Machine-learning estimates, not calculations

compound  functional  remark  work of separation [J/m²]
Fm-3m Ir(111) on I4/m Nb5Te4(110)  ML-estimated r2SCAN+rVV10  -  2.47
Ir(111) deposited on β-silicon nitride-type Si3N4(10−10)  ML-estimated r2SCAN+rVV10  this method failed its lab check  2.42
L12 ScRh3(110) on top of tetragonal CoSn2(100)  ML-estimated r2SCAN+rVV10  -  3.3
orthorhombic Cr3C2(100) on top of orthorhombic SrZrO3(010)  ML-estimated r2SCAN+rVV10  this method failed a lab check: work of separation  2.35
orthorhombic Pd2B(110) on top of hexagonal Ta2GaC(0001)  ML-estimated r2SCAN+rVV10  -  4.01
rhombohedral Bi(0001) on top of rhombohedral Sr2NBr(0001)  ML-estimated r2SCAN+rVV10  this method failed a lab check: work of separation  0.24
C49 ZrSi2(010) on top of tetragonal Zr2Si(101)  ML-estimated r2SCAN+rVV10  -  3.63
CrB-type NiB(010) on top of orthorhombic ScSi(010)  ML-estimated r2SCAN+rVV10  -  2.52
cubic FeCo(110) on top of tetragonal PtS(110)  ML-estimated r2SCAN+rVV10  this method failed a lab check: work of separation  2.6
orthorhombic Ag3Sn(021) on top of tetragonal LaCuOS(101)  ML-estimated r2SCAN+rVV10  this method failed a lab check: work of separation  0.81
cuprite Cu2O(110) on top of rock-salt LiI(110)  ML-estimated r2SCAN+rVV10  -  1.18
P-6m2 NbN(10-11) on P63/mmc MgMoN2(0001)  ML-estimated r2SCAN+rVV10  this method failed a lab check: work of separation  1.64
monoclinic Ni3Sn4(001) on top of orthorhombic AuSn4(010)  ML-estimated r2SCAN+rVV10  -  1.21
mullite-type Bi2Al4O9(001) on top of tetragonal La2O2Te(102)  ML-estimated r2SCAN+rVV10  -  0.77
cubic ZrRh3(100) on top of orthorhombic ZnSb(100)  ML-estimated r2SCAN+rVV10  this method failed a lab check: work of separation  3.08
orthorhombic FeAl3Si2(001) on top of MoSi2-type TaNi2(001)  ML-estimated r2SCAN+rVV10  -  4.48
cubic LuMg(100) on top of tetragonal MgSiAs2(101)  ML-estimated r2SCAN+rVV10  this method failed a lab check: work of separation  2.79
α2-Ti3Al(0001) on top of rhombohedral Fe2O3(0001)  ML-estimated r2SCAN+rVV10  this method failed a lab check: work of separation  3.23
bcc Ta(100) on top of cubic LaMg(110)  ML-estimated r2SCAN+rVV10  -  2.75
hexagonal Zr(10-10) on top of tetragonal SrMoO4(001)  ML-estimated r2SCAN+rVV10  this method failed a lab check: work of separation  2.83
Td-TaIrTe4(001) on top of cubic YbHg(100)  ML-estimated r2SCAN+rVV10  -  1.52
P63/mmc Tc(10-11) on P63/mmc MoSe2(0001)  ML-estimated r2SCAN+rVV10  this method failed a lab check: work of separation  1.59
triclinic In4Sn3O12(001) on top of cubic Li3Sb(111)  ML-estimated r2SCAN+rVV10  -  1.86
L12 ThRh3(110) on top of bcc Li(100)  ML-estimated r2SCAN+rVV10  -  2.77
γ′-Cu3Al(001) on top of rhombohedral Ti5Al2C3(0001)  ML-estimated r2SCAN+rVV10  -  4.04
rhombohedral TlErS2(0001) on top of cubic Rb2PtCl6(111)  ML-estimated r2SCAN+rVV10  -  0.19
tetragonal Sn(101) on top of orthorhombic IrGe(001)  ML-estimated r2SCAN+rVV10  -  2.03
Ce(001) deposited on Ta-ended Ta2N(10−11)  ML-estimated r2SCAN+rVV10  this method has passed no lab check, and failed one on pairs that react  3.77
P63/mmc Nb2GaC(0001) on Fd-3m PrPt2(110)  ML-estimated r2SCAN+rVV10  -  4.08
tetragonal Ti5Se4(100) on top of α-Li3N(10-10)  ML-estimated r2SCAN+rVV10  this method failed a lab check: work of separation  0.96
Pm-3n Mo3Ga(110) on P4/mbm Mo3B2(201)  ML-estimated r2SCAN+rVV10  -  4.81
fcc Ni(100) on top of monoclinic Zn2V2O7(110)  ML-estimated r2SCAN+rVV10  this method failed a lab check: work of separation  1.61